{"compound": "a-Zr0.5Si0.5O1.22N0.52 in contact with 4H-SiC", "method": "ML-r²SCAN with hybrid band edges", "remark": "a learned potential made the glass; this method failed a lab check", "electron barrier [eV]": 0.7}
{"compound": "a-Tb0.8La0.2O1.5 in contact with 4H-SiC", "method": "ML-r²SCAN with hybrid band edges", "remark": "a learned potential made the glass; this method failed a lab check; 4f levels left out", "electron barrier [eV]": -0.2}